Ti(10-11)/CuInS2(101)
functional: ML-r2SCAN+rVV10
remark: this method failed a lab check
work of separation: 3.40 J/m²

Bi2Te3(0001)/rhombohedral Ga2O3(01-12)
functional: ML-r2SCAN+rVV10
remark: this method failed a lab check
work of separation: 0.39 J/m²

hexagonal La(0001)/SnO2(101)
functional: ML-r2SCAN+rVV10
remark: this method failed a lab check
work of separation: 4.72 J/m²

PtSe2(0001)/La4Ti3O12(10-14), lattice match 2
functional: ML-r2SCAN+rVV10
remark: this method failed a lab check
work of separation: 0.40 J/m²